Estimates from a network trained on simulations for possibly hypothetical materials.

| compound | space group | system | method | E_vac − E_VBM [eV] |
|---|---|---|---|---|
| Sn2WF8 | C2/m, #12 | (10-1) face, from the bulk band edges | ML-HSE06 | 6.49 |